According to ML-r²SCAN, TiS on 4H-SiC(000-1) has an interface energy of 1.49 J/m². At the ML-r²SCAN level, BeRbAsO<sub>4</sub> in Pna2<sub>1</sub> shows a mean electron effective mass of 0.53 electron masses. According to ML-r²SCAN, MgF<sub>2</sub> in Pm-3m (remark: without LO-TO splitting) has a highest zone-center phonon frequency of 421 cm⁻¹. According to ML-r²SCAN, Pb<sub>14</sub>Sc<sub>12</sub>Mg<sub>7</sub>Sr<sub>9</sub> in Amm2 has a bulk modulus of 45.7 GPa. According to an ML model of a dielectric-dependent hybrid with spin–orbit coupling, Ba0.5Pb0.5Hf0.5Sn0.5O3/LaScO3 on Ba0.5Ca0.5ZrO3(001) (remark: this method failed a lab check) has an electron barrier from the first layer into the second of 1.54 eV. According to ML-r²SCAN, Na<sub>2</sub>SnB<sub>2</sub>O<sub>6</sub> in R-3 has a predicted band gap of 4.24 eV. According to ML-r²SCAN, a neutral missing O atom in CoLaO<sub>3</sub> in R-3c (oxygen-rich environment) has a formation energy of 3.13 eV. According to an ML model of a learned potential, a-S<sub>43</sub>Te<sub>30</sub>Si<sub>23</sub>Ga<sub>4</sub> has a density of 3.06 g/cm³. At the ML-r2SCAN+rVV10 level, Cs<sub>3</sub>Ge<sub>2</sub>Cl<sub>7</sub> in I4/mmm shows a predicted band gap of 1.40 eV. At the ML-r²SCAN level, the Rh(Na) alloy at 650 K shows a free energy of segregation to grain boundaries of -0.74 eV. According to ML-r²SCAN, NiPt<sub>28</sub> in I-43m has a bulk modulus of 262 GPa. According to ML-r2SCAN+rVV10 with HSE06 band edges, a Zr<sub>3</sub>Te(101) [I-4] contact on Y<sub>3</sub>TaO<sub>7</sub>(110) [C222<sub>1</sub>] (remark: this method failed a lab check) has an electron barrier of 0.57 eV. According to ML-r²SCAN, AgPdInO4 in Imma has a mean electron effective mass of 0.56 electron masses. According to ML-r2SCAN+rVV10, ZnInAlTe2Se2 in C2 has a bulk modulus of 37.4 GPa. At the ML-r2SCAN+rVV10 level, In<sub>2</sub>Li<sub>4</sub>TeSe<sub>4</sub>(001) surface in Cmc2<sub>1</sub> shows a surface energy of 0.45 J/m². At the ML-HSE06 level, Sn<sub>4</sub>CaO<sub>9</sub> in C2 shows a predicted band gap of 3.54 eV. At the ML-r2SCAN on a learned potential's paths level, Sr diffusion via vacancies in Sc<sub>2</sub>SrS<sub>4</sub> in Pnma (ion charge: 2, path: the easiest) shows a migration barrier of 1.15 eV. According to ML-r2SCAN+rVV10 with HSE06 band edges, Zr on La's site in La4N2Se3 in C2/c (remark: further charges may be stable) has a transition level above valence band (+1/0) of 2.31 eV. At the ML-r2SCAN+U level, Ti2Zn4Ni4O13 in Pc shows a predicted band gap of 0.27 eV. According to ML-r²SCAN, a-Ga<sub>2</sub>O<sub>3</sub>-SrO-Al<sub>2</sub>O<sub>3</sub>-TiO<sub>2</sub> (molar ratio 26.6:40.3:17.3:15.8) (remark: a learned potential made the glass) has a formation energy of -2.87 eV/atom. At the ML-r2SCAN+rVV10 level, Ta<sub>2</sub>CeSr<sub>2</sub>N<sub>6</sub> in R-3 shows a mean electron effective mass of 13.1 electron masses. At the ML-HSE06 level, O on P's site in Cs4K2BiP in P-6m2 (remark: further charges may be stable) shows a transition level above valence band (+1/0) of 0.64 eV. At the ML-r2SCAN+U level, a neutral missing O atom in Ni<sub>7</sub>Fe<sub>14</sub>O<sub>27</sub> in Immm (oxygen-rich environment) shows a formation energy of 3.69 eV. At the ML-r2SCAN+U+rVV10 level, ZnN<sub>2</sub>O<sub>6</sub>(121) surface in Pbca shows an ionization potential of 7.96 eV.